Properties predicted by machine learning for known or invented materials

MgTa2O6 (P42/mnm) by ML-r2SCAN shifted to the HSE06 gap → Abbe number 28.6
BaHfTa2O8(100) (I41md, tetragonal) by ML-r2SCAN meta-GGA → filled surface states above valence top 0.306 eV
Sc3Ni4Al4 (Immm, orthorhombic) by ML-r2SCAN meta-GGA → absorption of a small sphere in water (400 to 700 nm) 17.1 μm²/μm³
TiNbNP (P63mc, hexagonal) by ML-r2SCAN meta-GGA → lowest plasma frequency 4.17 eV
AgGaTeS (P-1), at 300 K by ML-r2SCAN meta-GGA → frequency below which heat is carried (50%) 23.6 cm-1
Au3SbSn (C2/m) by ML-r2SCAN meta-GGA → interband ε2 (1.5 eV) 31.1
Ti3CoC4 (Pm-3m, cubic) by ML-r2SCAN meta-GGA → states at the Fermi level 0.287 per eV per atom
SrLaCu10 (Pmmm) by ML-r2SCAN meta-GGA → rms Fermi velocity 5.13 ×10⁵ m/s